Predictions of a model fitted to DFT for real and hypothetical materials (not simulated directly)

interface between Ta(110) and ThH2-type Pt2Si(112) / ML-r2SCAN+rVV10 (remark: this method failed a lab check) / work of separation: 4.42 J/m^2
Ru(0001) on Mg-ended MgB2(0001) (aluminium diboride structure) / ML-r2SCAN+rVV10 (remark: this method failed a lab check) / work of separation: 3.73 J/m^2